The ML-estimated band gap of AlLiS2 is on the order of 4.9 eV. The ML-estimated Poisson's ratio of SrP2S4 is on the order of 0.26.